Surrogate-model predictions

## alpha-aluminum oxide, (V(Al) + V(Al)) complex
estimated HSE06 results
Eb for (V(Al)-V(Al))^{+} formed from V(Al)^{0} + V(Al)^{+} (energy cost of separating the pair): 1.28 eV

## IGZO (#10), (Ta(Ga) + As(O)) complex, compositionally ordered alloy
estimated HSE06 results
Eb for (As(O)-Ta(Ga))^{7+} formed from As(O)^{5+} + Ta(Ga)^{2+} (energy cost of separating the pair): -2.4 eV

## ferroelectric orthorhombic hafnia, (Cr(i) + Sr(Hf)) complex
estimated HSE06 results
Eb for (Sr(Hf)-Cr(i))^{2-} formed from Sr(Hf)^{2-} + Cr(i)^{0} (energy cost of separating the pair): 0.43 eV

## 4H-silicon carbide, (S(C) + As(Si)) complex
ML-predicted HSE06 results
Eb for neutral pair from neutral constituents (energy cost of separating the pair): 1.05 eV